orthorhombic KV₂(PO₄)₃ [Cmm2]; ML-r2SCAN+U; C13 50 GPa
triclinic Te₁₆H₁₅ [P-1]; ML-r2SCAN+rVV10 shifted to the HSE06 gap; ideal PCE at 0.5 μm absorber thickness (direct transitions only) 21.0 %
monoclinic Ca₂HfZrAs₄ [P2/m]; ML-DFT-r2SCAN; density ρ 5.86 g/cm^3
Sc4Ta8Co15Mo2Ir [I4/mmm]; ML-DFT-r2SCAN; fraction of daylight transmitted by a 10-nm-thick film 18.3 %
orthorhombic Zr₁₆Sc₈Fe₈C₇O [Pmma]; ML-DFT-r2SCAN; ε″ (interband, 1 eV) 32.8
cubic Sc₃MoCo₄Ru₄Al₄ [P-43m]; ML-DFT-r2SCAN; maximum magnetic moment on an individual atom 1.06 μ_B
hexagonal BaIr₃Ga₂ [P6/mmm]; ML-DFT-r2SCAN; C33 304 GPa
orthorhombic aluminum tantalate [Pbcn], substitutional tungsten impurity at the tantalum site; ML-DFT-HSE06 (remark: further charges may be stable); charge-state transition level (0/-) under the CBM 0.97 eV
orthorhombic Zr₂NbNi₅ [Pbam]; ML-DFT-r2SCAN; min. plasma freq. 2.46 eV
triclinic V₂Zn₃TePb₃O₁₄ [P-1]; ML-DFT-r2SCAN; vib. free energy (50 K) 61.2 meV per atom
CeSb11Te12Se6 [C2/m]; ML-r2SCAN+rVV10; vib. free energy (1000 K) -546 meV per atom
Cs3KTe2O8 [P-3m1]; ML-r2SCAN shifted to the HSE06 gap; α_direct at λ = 589 nm 0.0 per μm
Ba3Sr3Sn2P6 [R3m], at 300 K; ML-r2SCAN+rVV10; 90% thermal conductivity accumulation frequency 86 cm-1
tetragonal cadmium aluminum selenide [I-4]; ML-r2SCAN+rVV10; m_e* in the ab plane 0.199 m0
In₀.₁₂₅Al₀.₀₆₂₅Ga₀.₈₁₂₅As/In₀.₁₈₇₅Al₀.₈₁₂₅As₀.₁₈₇₅Sb₀.₈₁₂₅ interface, strained to GaP (001); ML-HSE06 + SOC; estimated band gap of the second layer 0.513 eV
orthorhombic calcium indate [C222₁]; ML-r2SCAN+U and HSE06; magnitude of the hydrostatic piezoelectric strain constant 0.20 pC/N
Rb6GeH3I5 [P3m1]; ML-DFT-HSE06; estimated E_gap with SO coupling 3.92 eV
trigonal Pa₃Fe₉Cu₂₆O₃₂ [P3m1]; ML-r2SCAN+U+rVV10; net magnetization 0.013 T
GaAs₀.₀₆₂₅Sb₀.₉₃₇₅/InAs₀.₄₃₇₅P₀.₅₆₂₅ interface, strained to InP (110); ML-HSE06 + SOC; estimated band gap of the second layer 0.91 eV
tetragonal GdCu₂YO₂Se₂ [P4mm]; ML-DFT-r2SCAN; hole-polaron binding energy E_b 66 meV
monoclinic SrSn₃S₄ [Pm]; ML-r2SCAN+rVV10; formation energy per atom including spin-orbit coupling -0.97 eV atom⁻¹
Rb10H3Br4Cl3 [P2/m]; ML-r2SCAN+rVV10; electron effective mass along the c axis 0.60 m0
monoclinic Na₂MnCr₂Se₆ [C2/m]; ML-r2SCAN+rVV10 and r2SCAN; band center of the strongest IR absorption 227 cm-1
rhombohedral ordered Na₀.₂₅Rb₀.₇₅Au [R-3m]; ML-r2SCAN shifted to the HSE06 gap + SOC; index of refraction at 589 nm 3.52